A fitted model's guesses (not calculations)

When the (0001) surface of HfFe₁₀SiN₆ [P6̄m2, #187] is calculated with ML-RPBE, the adsorption energy of H by RPBE is -0.6 eV.
When the (0001) surface of Nb₂SBi₂ [R3̄m, #166] is calculated with ML-r2SCAN+D4, the surface energy is 0.2 J/m².
When Sc₂HfSe₄ [C2/m, #12] is calculated with ML-DFT (r2SCAN), the plasma frequency is 1.6 eV.
When the (114) surface of Sr₄Zr₃O₁₀ [I4/mmm, #139] is calculated with ML-DFT (r2SCAN), the ionization potential is 4.6 eV.
When a neutral nitrogen monovacancy in LaMg₂VN₄ [Pmn2₁, #31] (N-rich regime) is calculated with ML-DFT (r2SCAN), the formation energy is 3.6 eV.
We ran ML-RPBE on the (001) surface of TbAl₂Ru₃ [P4/mmm, #123] and found that its adsorption energy of OH by RPBE is -1.3 eV.
When Ba₂Ca₄La [P3m1, #156] is calculated with ML-DFT (r2SCAN), the plasma frequency is 1.1 eV.
When Mg₂HgTe₃ [Cc, #9] is calculated with ML-hybrid DFT (HSE06), the estimated band gap is 2.1 eV.